Estimates for ideal, clean interfaces

tetragonal NbRu(101) on top of tetragonal MoO2(100) / ML-predicted r2SCAN+rVV10 / work of separation 2.6 J/m^2
rhombohedral B13C2(01-12) on top of tetragonal SnO(001) / ML-predicted r2SCAN+rVV10 (remark: this method failed a lab check: work of separation) / work of separation 2.2 J/m^2
Pm-3m SmRh(110) on P4/mbm Nb3B2(100) / ML-predicted r2SCAN+rVV10 / work of separation 3.5 J/m^2
hexagonal LaGa2(0001) on top of TaN(10-10) [P-6m2] / ML-predicted r2SCAN+rVV10 / work of separation 2.8 J/m^2
orthorhombic ScSi(001) on top of cubic NdHg(100) / ML-predicted r2SCAN+rVV10 / work of separation 2.2 J/m^2
SiC(111)B [F-43m] on top of tetragonal HfO2(101) / ML-predicted r2SCAN+rVV10 / work of separation 2.7 J/m^2
orthorhombic MoGe2(100) on top of tetragonal MgF2(110) / ML-predicted r2SCAN+rVV10 (remark: this method failed a lab check: work of separation) / work of separation 0.4 J/m^2
Si3N4(10−10) (β-silicon nitride type)–Mo(110) interface / ML-predicted r2SCAN+rVV10 (remark: this method failed its lab check) / work of separation 3.3 J/m^2
Fm-3m CeO2(111) on F-43m BeS(110) / ML-predicted r2SCAN+rVV10 / work of separation 1.2 J/m^2
tetragonal BaNb4O6(001) on top of hexagonal Cr2AlC(10-10) / ML-predicted r2SCAN+rVV10 / work of separation 1.3 J/m^2
cubic LaMg3(111) on top of orthorhombic AlGaN2(110) [wurtzite (10-10)] / ML-predicted r2SCAN+rVV10 (remark: this method failed a lab check: work of separation) / work of separation 2.4 J/m^2
cubic TbMg(100) on top of cubic ThN(111) / ML-predicted r2SCAN+rVV10 / work of separation 2.4 J/m^2